Estimates, from a fitted model

For each compound: ML-estimated band-gap energy [eV]; ML-estimated fusion temperature [K]; ML-estimated Debye temperature [K]
Y<sub>2</sub>FeAlO<sub>6</sub> | 2.52, 2032, 590
Sr<sub>3</sub>Sb<sub>2</sub>Se<sub>7</sub> | 1.30, 1100, 201
Ba<sub>3</sub>In<sub>2</sub>As<sub>4</sub> | 0.85, 1399, 208
Nb3FeO6 | 0.58, 1768, 488
Cd<sub>0.9</sub>Ga<sub>0.1</sub>Cr<sub>2</sub>Se<sub>3.88</sub> | 1.26, 1458, 237
HfO<sub>5</sub>SeZr | 3.90, 1864, 352
MoO<sub>7</sub>SZn<sub>2</sub> | 4.35, 1060, 317
Li3Al3Ag2Sb2Te10 | 0.96, 895, 173
Rb<sub>2</sub>NaVBr<sub>6</sub> | 2.15, 828, 146
ScZnTlTe<sub>3</sub> | 0.84, 1193, 167
V<sub>4</sub>Y<sub>2</sub>O<sub>13</sub> | 2.88, 1441, 408
CsP0.9V0.1H2O2 | 2.86, 681, 203
P<sub>0.3</sub>Si<sub>0.7</sub> | 1.10, 1348, 526
Bi<sub>2</sub>Te<sub>1.8384</sub>S<sub>1.1306</sub>I<sub>0.0095</sub>Br<sub>0.0005</sub> | 0.29, 909, 169
Sr<sub>2</sub>Ag<sub>2</sub>NbS<sub>5</sub> | 1.85, 1361, 239
Mg<sub>3</sub>SmAlSe<sub>6</sub> (R-3c, No. 167) | 2.64, 1448, 256
Tl4PbTe2.1Se0.9 | 0.23, 899, 123
AlAs<sub>0.05</sub>Sb<sub>0.95</sub> | 1.62, 1272, 300
Rb<sub>1.92</sub>Cs<sub>0.08</sub>S | 2.77, 1022, 161
Na<sub>4</sub>HgTe<sub>3</sub>O | 1.24, 802, 157
In<sub>11.6</sub>Bi<sub>14.4</sub>S<sub>38</sub> | 1.39, 1095, 212
BaBi<sub>2</sub>O<sub>4</sub> | 3.00, 1151, 184
Al<sub>0.2</sub>Ga<sub>1.8</sub>HgSe<sub>4</sub> | 2.01, 1170, 207
CrRuO3 (C2/c, No. 15) | 0.78, 1819, 540